Surrogate-model predictions

1. NaBiO3(0001) on a Zn2PN3(100) substrate: estimated r2SCAN+rVV10 work of interfacial separation 0.74 J m⁻²
2. HfW2(100) on a MgSe(100) substrate: estimated r2SCAN+rVV10 (remark: this method failed a lab check: work of separation) work of interfacial separation 2.46 J m⁻²
3. V3Ge(110) on a tetragonal BaTiO3(110) substrate: estimated r2SCAN+rVV10 (remark: this method failed a lab check: work of separation) work of interfacial separation 2.57 J m⁻²
4. CuPd(110) on top of Ti-terminated TiB2(0001): estimated r2SCAN+rVV10 (remark: this method has passed no lab check, and failed one on pairs that react) work of separation (WoS) 4.93 J m⁻²
5. RbH(110) on a MoSe2(0001) substrate: estimated r2SCAN+rVV10 work of interfacial separation 0.29 J m⁻²
6. Ni3Si(100) on a Ca(100) substrate: estimated r2SCAN+rVV10 work of interfacial separation 2.6 J m⁻²
7. HfSi2(010) on a NdSF(001) substrate: estimated r2SCAN+rVV10 (remark: this method failed a lab check: work of separation) work of interfacial separation 1.75 J m⁻²
8. TaB2(10-11) on a MoP2(010) substrate: estimated r2SCAN+rVV10 work of interfacial separation 1.59 J m⁻²
9. Li(110) on top of LaScO3(100): estimated r2SCAN+rVV10 (remark: this method failed a lab check: a work of adhesion's change between two substrates) work of separation (WoS) 1.19 J m⁻²
10. P6/mmm ZrB2(0001) on Pn-3m SiC2N4(111): estimated r2SCAN+rVV10 (remark: this method failed a lab check: work of separation) work of interfacial separation 2.48 J m⁻²
11. WC(10-10) on a Ni3Ge(110) substrate: estimated r2SCAN+rVV10 work of interfacial separation 4.78 J m⁻²
12. Mg(0001) on a Mg2Si(111) substrate: estimated r2SCAN+rVV10 (remark: this method failed a lab check: work of separation) work of interfacial separation 0.82 J m⁻²
13. hexagonal CdS(10-10) on an AgScO2(01-12) substrate: estimated r2SCAN+rVV10 work of interfacial separation 0.95 J m⁻²
14. TiC(100) on a Tc(10-10) substrate: estimated r2SCAN+rVV10 work of interfacial separation 3.64 J m⁻²
15. Fm-3m Pt(111) on I41/amd Sn(100): estimated r2SCAN+rVV10 work of interfacial separation 3.12 J m⁻²
16. WN(10-10) on a cubic GaN(110) substrate: estimated r2SCAN+rVV10 (remark: this method failed a lab check: work of separation) work of interfacial separation 1.12 J m⁻²